{"formula": "Sc2SnS4", "sg": "Cmcm", "xc": "ML-r2SCAN+rVV10", "mean lattice thermal conductivity with one isotope of each element at 300 K by the Boltzmann equation in r2SCAN [W/(m K)]": 1.7}
{"formula": "amorphous GaSi (atomic ratio Ga:Si = 74:26)", "xc": "ML-r²SCAN", "remark": "a learned potential made the glass", "static dielectric constant": 19}
{"formula": "interface of Al₀.₃₁₂₅Ga₀.₆₈₇₅As₀.₆₈₇₅P₀.₃₁₂₅ with GaSb₀.₁₈₇₅As₀.₈₁₂₅ on InP(001)", "xc": "ML-HSE06+SOC", "remark": "this method failed a lab check", "hole barrier from the first layer into the second [eV]": -0.3}
{"formula": "In₄SiS₄", "sg": "Pa-3, #205", "case": "point defect Sb(S)", "xc": "an ML model of the study of a defect (r2SCAN, against HSE06's band edges)", "remark": "further charges may be stable", "defect's formation energy in mid-gap, under the growth that favours it [eV]": 1.2}